C2/m Ni3Sn4(001) on I4mm Pb2ZrTiO6(110) [perovskite (100)] by ML-r²SCAN+rVV10 (remark: this method failed a lab check) => W_sep 1.12 J m⁻²
BaHI(001) on B₆As(0001) by ML-r²SCAN+rVV10 (remark: this method failed a lab check) => W_sep 0.58 J m⁻²
Sr₃P₄(010) on Cu(111) by ML-r²SCAN+rVV10 (remark: this method failed a lab check) => W_sep 1.47 J m⁻²
ZrN(100) on Rb₂HgO₂(001) by ML-r²SCAN+rVV10 (remark: this method failed a lab check) => W_sep 0.69 J m⁻²
Fm-3m Na2Se(111) on Fd-3m ZnAl2S4(100) by ML-r²SCAN+rVV10 (remark: this method failed a lab check) => W_sep 0.38 J m⁻²
RbCl(100) on tetragonal YSi₂(001) by ML-r²SCAN+rVV10 (remark: this method failed a lab check) => W_sep 0.30 J m⁻²
Fm-3m Ag(100) on Immm CsO(010) by ML-r²SCAN+rVV10 (remark: this method failed a lab check) => W_sep 0.54 J m⁻²
Pmmn Ag3Sn(100) on Pm-3m TmTl(111) by ML-r²SCAN+rVV10 (remark: this method failed a lab check) => W_sep 1.93 J m⁻²
R3m MoS2(0001) on I4/mmm In(101) by ML-r²SCAN+rVV10 (remark: this method failed a lab check) => W_sep 0.47 J m⁻²
Fd-3m ScNi2(110) on Fdd2 Ag2O3(110) by ML-r²SCAN+rVV10 (remark: this method failed a lab check) => W_sep 6.96 J m⁻²
Pnma CaTiO3(010) on P63/mmc GaS(0001) by ML-r²SCAN+rVV10 (remark: this method failed a lab check) => W_sep 0.40 J m⁻²
ScAl₃(100) on B₆P(0001), coincidence cell 2 by ML-r²SCAN+rVV10 (remark: this method failed a lab check) => W_sep 3.35 J m⁻²
CaCrO₄(100) on Cu(110), coincidence cell 4 by ML-r²SCAN+rVV10 (remark: this method failed a lab check) => W_sep 1.12 J m⁻²
TaC(100) on cubic C(111) by ML-r²SCAN+rVV10 (remark: this method failed a lab check) => W_sep 4.23 J m⁻²
SnF₄(001) on Ba₂ZnN₂(001) by ML-r²SCAN+rVV10 (remark: this method failed a lab check) => W_sep 1.34 J m⁻²
BaTe(100) on monoclinic HfO₂(101̄) by ML-r²SCAN+rVV10 (remark: this method failed a lab check) => W_sep 0.82 J m⁻²
HfSiO₄(101) on PaAs₂(001) by ML-r²SCAN+rVV10 (remark: this method failed a lab check) => W_sep 0.79 J m⁻²
Ca₂Ge(100) on TaO₂(100) by ML-r²SCAN+rVV10 (remark: this method failed a lab check) => W_sep 1.31 J m⁻²
Fm-3m Pt(111) on Pnma SrIn2O4(001) by ML-r²SCAN+rVV10 (remark: this method failed a lab check) => W_sep 1.67 J m⁻²
AuBr(001) on AgAlSe₂(101) by ML-r²SCAN+rVV10 (remark: this method failed a lab check) => W_sep 0.19 J m⁻²
RbF(100) on Sr₂SnS₄(100) by ML-r²SCAN+rVV10 (remark: this method failed a lab check) => W_sep 0.44 J m⁻²
cubic LaAlO₃(110) on Ge(100) by ML-r²SCAN+rVV10 (remark: this method failed a lab check) => W_sep 1.09 J m⁻²
LaN(100) on GaAs(110), coincidence cell 2 by ML-r²SCAN+rVV10 (remark: this method failed a lab check) => W_sep 0.74 J m⁻²
CuAl(001) on Rh₂O₃(001) by ML-r²SCAN+rVV10 (remark: this method failed a lab check) => W_sep 3.48 J m⁻²